formula  space group  system  functional  remark  result
Se4SnZn2  No. 82  N_Se center  ML-r²SCAN+rVV10 with HSE06 band edges  further charges may be stable  acceptor ionization energy (0/−) 0.70 eV
non-crystalline S-Te-As (37 at.% Te and 8 at.% As, balance S)  -  -  ML-r²SCAN+rVV10  a learned potential made the glass  formation energy 0.10 eV/atom
rhombohedral Pt2Te3(0001)/cubic AlSb(100)  -  -  ML-r²SCAN+rVV10 with HSE06 band edges  this method failed a lab check  ΦBn 1.22 eV
LiMgO4Ta  No. 74  -  ML-r²SCAN+U  -  ΔEf -2.98 eV/atom
In2SeTe2  I41md  -  ML-r²SCAN and r²SCAN+rVV10  -  static εr 8.8
CuGe2Zr2  No. 12  (001) surface  ML-r2SCAN meta-GGA  -  workfunction 4.58 eV
BaS3Se14Ti8Tl2  No. 25  (010) surface  ML-r2SCAN meta-GGA  -  workfunction 3.98 eV
HfCoSi  P-62m  -  ML-r2SCAN meta-GGA  -  room-temperature resistivity 75 μΩ cm
cubic BeTe(100) deposited on cubic Ge(110)  -  -  ML-r²SCAN+rVV10 with HSE06 band edges  -  valence-band edge of BeTe above that of Ge -0.82 eV
BaCl3Cu  No. 14  -  ML-r²SCAN+rVV10  -  CBM effective mass 0.52 m0
Ge5Pr2Ru3  No. 128  -  ML-r2SCAN meta-GGA  -  plasma frequency ωp 1.59 eV
AtFr5O6  No. 40  -  ML-r2SCAN meta-GGA  -  average linear thermal expansion coefficient at 300 K 27.0 ppm/°C
non-crystalline Te-Ge-As (35 at.% Ge and 11 at.% As, balance Te)  -  -  ML-r²SCAN+rVV10  a learned potential made the glass  formation energy 0.07 eV/atom
Ir3Si2Y  No. 74  -  ML-r2SCAN meta-GGA  -  room-temperature resistivity 24.1 μΩ cm
AlLi2S4Y  No. 121  temperature: 300  ML-r²SCAN+rVV10  -  κL (avg., isotopically pure, 300 K, r2SCAN-BTE) 4.3 W/(m·K)
orthorhombic Ba2ZnBi2(011) with a cubic TiIr3(110) overlayer  -  -  ML-r²SCAN+rVV10  this method failed a lab check  work of separation per unit area 2.47 J/m²
CaEr3N2O2  No. 12  (010) surface  ML-r2SCAN meta-GGA  -  workfunction 2.31 eV
non-crystalline yttrium magnesium oxide (Y0.77Mg0.23O1.385)  -  -  ML-r2SCAN meta-GGA  a learned potential made the glass  static relative permittivity εr 17.1
B2CaO6Sr2  No. 12  (001) surface, from the bulk band edges  ML-HSE06 hybrid DFT  -  ionisation energy 4.93 eV
strontium sulphide (SrS)  No. 225  Li_Sr center  ML-r²SCAN+rVV10 with HSE06 band edges  further charges may be stable  acceptor ionization energy (0/−) 0.63 eV
Dy4Se7  No. 7  -  ML-r2SCAN meta-GGA  -  bulk elastic modulus 74 GPa
GeK2O13P4  No. 2  -  ML-r2SCAN meta-GGA  -  ΔEf -2.33 eV/atom
Ge2S8ThY8  No. 5  (010) surface  ML-r2SCAN meta-GGA  -  surface energy γ 0.75 J/m²
Ag2Cu2SeO6  C2/m  -  ML-r2SCAN meta-GGA  -  bulk elastic modulus 82 GPa